# Machine-learning estimates for possibly hypothetical materials

When amorphous Si62Al38 oxynitride with 10% N is calculated with ML-hybrid DFT (HSE06) (remark: a learned potential made the glass), the predicted bandgap energy with band tails included is 5.01 eV.
We ran ML-DFT (r2SCAN) on non-crystalline silicon tantalum aluminum oxynitride (Ta/(Si+Ta+Al) = 0.36, Al/(Si+Ta+Al) = 0.12, N/(N+O) = 0.17) (remark: a learned potential made the glass) and found that its predicted bandgap energy with band tails included is 2.83 eV.
We ran ML-hybrid DFT (HSE06) on non-crystalline silicon yttrium tantalum oxynitride (Y/(Si+Y+Ta) = 0.43, Ta/(Si+Y+Ta) = 0.1, N/(N+O) = 0.14) (remark: a learned potential made the glass) and found that its predicted bandgap energy with band tails included is 4.54 eV.
When non-crystalline Si<sub>0.56</sub>Sc<sub>0.31</sub>Mg<sub>0.07</sub>Ta<sub>0.06</sub>O<sub>1.805</sub> is calculated with ML-DFT (r2SCAN) (remark: a learned potential made the glass), the predicted bandgap energy with band tails included is 4.22 eV.
We ran ML-DFT (r2SCAN) on amorphous Sr49Si27Al17Y7 oxide (remark: a learned potential made the glass) and found that its predicted bandgap energy with band tails included is 4.02 eV.
When non-crystalline Al<sub>0.67</sub>Mg<sub>0.16</sub>Si<sub>0.13</sub>La<sub>0.04</sub>O<sub>1.485</sub> is calculated with ML-hybrid DFT (HSE06) (remark: a learned potential made the glass), the predicted bandgap energy with band tails included is 5.25 eV.
We ran ML-hybrid DFT (HSE06) on amorphous Si84Ta16 oxynitride with 8% N (remark: a learned potential made the glass) and found that its predicted bandgap energy with band tails included is 4.14 eV.
When amorphous As78La22 oxynitride with 21% N is calculated with ML-hybrid DFT (HSE06) (remark: a learned potential made the glass), the predicted bandgap energy with band tails included is 3.71 eV.